Predictions of a model fitted to DFT (not calculations):

[ML-r2SCAN+rVV10 shifted to the HSE06 gap] Sr4AsS2Cl (I-42d, tetragonal): ordinary-ray index of refraction at a wavelength of 589 nm = 2.45
[ML-r2SCAN+rVV10 shifted to the HSE06 gap] KCeTeS (R3m): ordinary-ray index of refraction at a wavelength of 589 nm = 2.35
[ML-r2SCAN+U shifted to the HSE06 gap] Rb2CHfO6 (I4/mmm, tetragonal): ordinary-ray index of refraction at a wavelength of 589 nm = 1.75
[ML-r2SCAN+U shifted to the HSE06 gap] B4MgAs3O12 (I4/mmm, tetragonal): ordinary-ray index of refraction at a wavelength of 589 nm = 1.82
[ML-r2SCAN shifted to the HSE06 gap] Be2ZnHf2O7 (P-421m): ordinary-ray index of refraction at a wavelength of 589 nm = 1.97
[ML-r2SCAN+U shifted to the HSE06 gap] Ce2NCl3 (I41/a, tetragonal): ordinary-ray index of refraction at a wavelength of 589 nm = 1.99
[ML-r2SCAN+rVV10 shifted to the HSE06 gap] K2MgGeSe4 (I-42m, tetragonal): ordinary-ray index of refraction at a wavelength of 589 nm = 2.28
[ML-r2SCAN shifted to the HSE06 gap] Cs2Ca(CO3)2 (R-3m): ordinary-ray index of refraction at a wavelength of 589 nm = 1.70